Estimates from a network trained on simulations for materials that may not exist (not simulated directly):

| formula | functional | mass density (ρ) [g/cm3] |
|---|---|---|
| a-Te<sub>65</sub>Ge<sub>22</sub>Si<sub>13</sub> | an ML model of a learned potential | 4.87 |
| a-Se<sub>73</sub>Ge<sub>16</sub>Si<sub>11</sub> | an ML model of a learned potential | 3.60 |
| a-Si<sub>0.77</sub>Mg<sub>0.19</sub>Sr<sub>0.04</sub>O<sub>1.52</sub>N<sub>0.17</sub> | an ML model of a learned potential | 2.53 |
| a-Al<sub>2</sub>O<sub>3</sub>-SiO<sub>2</sub>-TiO<sub>2</sub> (molar ratio 32.5:62.3:5.3) | an ML model of a learned potential | 2.50 |